# Neural-network predictions for real and hypothetical materials

When the H interstitial in TaCu2AgTe2S2 (space group #35) is calculated with ML-r2SCAN, against HSE06's band edges, the energy separation between the deepest defect level and the nearest band edge is 0.85 eV.
We ran ML-DFT-r2SCAN on GaRuNiW (space group #216) and found that its interband imaginary permittivity ε″ at 2 eV is 25.0.